These calculated values have been blurred a little, so none is exact.

If you need the binding energy (positive if they attract) (Nb_Zr(+1) + v_Zr(-1) → Nb_Zr–v_Zr(0)) for a pair made of a Zr vacancy and a Nb substitutional on Zr in baddeleyite (ZrO₂) (remark: the host may rearrange around Nb_Zr–v_Zr(0); the host may rearrange around v_Zr(-1); v_Zr can rearrange into a lower defect), approximate PBE0 gives about 0.55 eV.
The approximate HSE06 result for the binding energy (positive if they attract) (Fermi level at mid-gap) of Se on Si's site next to Se on Si's site in diamond cubic Si (Fd-3m) is 1.85 eV.
The binding energy (positive if they attract) (Fermi level at the valence band's top) that approximate HSE06 assigns to a pair made of a Mg substitutional on Al and a Ga substitutional on Al in sapphire (Al₂O₃) is about 0.03 eV.
The approximate r2SCAN value of the binding energy (positive if they attract) (S_O(+6) + N_i(+2) → S_O–N_i(+8)) for a pair made of N in an interstitial position and a S substitutional on O in monoclinic HfO₂ (remark: S_O–N_i(+8) may not be converged; S_O–N_i can rearrange into a lower defect; the host may rearrange around S_O(+6); S_O(+6) may not be converged; N_i can rearrange into a lower defect; a level of S_O–N_i may be missing) is -2.0 eV.
Our approximate HSE06 estimate of the binding energy (positive if they attract) (Fermi level at the host's own trapped hole's level) for a pair made of a Mg substitutional on Ga and a Fe substitutional on Ga in beta-Ga₂O₃ is 0.0 eV.
When Ge on Si's site next to interstitial H in beta-Si3N4 (P63/m) (remark: some electrons of Ge_Si–H_i(-3) may be the host's own) is treated with approximate PBE0, the binding energy (positive if they attract) (Ge_Si(-2) + H_i(-1) → Ge_Si–H_i(-3)) is about -0.82 eV.
Q: What is the approximate r2SCAN binding energy (positive if they attract) (C_O(+3) + In_Ga(0) → C_O–In_Ga(+3)) for a pair made of an In substitutional on Ga and a C substitutional on O in monoclinic Ga₂O₃? A: -0.1 eV.
Modelling S on Si's site next to S on Si's site in diamond cubic Si (Fd-3m) with approximate HSE06, one finds that the binding energy (positive if they attract) (S_Si(0) + S_Si(0) → S_Si–S_Si(0)) is 2.7 eV.
The value we adopt for the approximate HSE06 binding energy (positive if they attract) (Fermi level at the host's own trapped hole's level) of a pair made of a Ti substitutional on In and a Sn substitutional on In in bixbyite In₂O₃ (Ia3̄) is about -0.3 eV.
